Estimates, from a fitted model

# ML-estimated melting temperature [kelvin]; ML-estimated incompressibility [GPa]; ML-estimated enthalpy of formation [eV/atom]; ML-estimated Debye characteristic temperature [K]
KCdI3, 640 16 -1.10 122
CaSb, 1491 42 -1.03 248
Al<sub>2</sub>Nb intermetallic (#180), 2015 140 -0.40 540
TbSc intermetallic, 1547 47 -0.10 219
potassium cesium chloride (K<sub>0.21</sub>Cs<sub>0.79</sub>Cl), 890 18 -2.29 169
MgTa<sub>2</sub>GeS<sub>4</sub>, 1709 100 -1.17 330
potassium iron fluoride (K<sub>2</sub>Fe<sub>4</sub>F<sub>13</sub>), 1117 55 -2.68 364
CH<sub>4</sub>LiAs<sub>3</sub>, 475 12 -0.03 209
Si<sub>2</sub>NBr<sub>5</sub>, 374 10 -1.02 134
Rb2Te0.5Se0.5, 1003 14 -1.24 131
PbTe<sub>0.67</sub>Se<sub>0.33</sub>, 1197 44 -0.40 167
copper germanide (CuGe<sub>2</sub>), 744 90 0.02 321
KSeCAs, 625 14 -0.19 158
YPb intermetallic, 1717 60 -0.68 210
K<sub>2</sub>FeSbF<sub>10</sub>, 746 28 -2.70 271
terbium lanthanum oxide (TbLaO<sub>3</sub>), 2519 140 -3.81 399
neodymium lutetium oxide (NdLuO<sub>3</sub>), 2515 160 -3.83 401
Ni<sub>2</sub>Pd intermetallic, 1625 180 -0.03 372
Ni<sub>3</sub>Bi<sub>2</sub>Tl<sub>2</sub> intermetallic, 808 54 0.01 152
RbHN4O11, 411 16 -0.52 231
EuIr<sub>6</sub> intermetallic, 2407 240 -0.20 295
BaTi, 1075 20 0.10 148
NTl4Br, 643 22 -0.16 101
copper bismuth sulfide (Cu<sub>0.93</sub>Bi<sub>0.07</sub>S<sub>2</sub>), 927 62 -0.18 320